ML-DFT (r2SCAN) gives amorphous SiO2/HfO2 with an oxide layer of 50% Ce and 50% W (remark: a learned potential made the glass; this method failed a lab check; the HfO2 is largely crystalline) a ΔVth of -0.474 V.
ML-HSE06 + spin-orbit coupling gives the junction between AlAs0.1875P0.0625Sb0.75 and GaAs0.4375Sb0.5625 grown on InP(001) (remark: this method failed a lab check) an electron barrier from AlAs0.1875P0.0625Sb0.75 into GaAs0.4375Sb0.5625 of -0.32 eV.
ML-r2SCAN+rVV10 predicts that the (011) surface plane of Na2CuSbS3 (P21/c) has an IP of 4.19 eV.
ML-DFT (r2SCAN) predicts that the (011) surface plane of WCo2B4 (Immm) has a specific surface energy of 2.95 J/m².
ML-DFT (PBEsol) predicts that CaCu4Au3O12 (Amm2) has a bulk resistivity at room temperature of 51 uOhm cm.
ML-DFT (r2SCAN) gives the (100) surface plane of Sm3LaC (Pnma) a vacuum work function of 2.78 eV.
ML-DFT (r2SCAN) predicts that Mg5Pd2O8F2 (P21/c) has an effective hole mass of 3.05 m_0.
ML-r2SCAN, quasi-harmonic to first order gives MgTiAu6 (C2/m) an αV/3 at room temperature (r2SCAN) of 16.6 ppm/°C.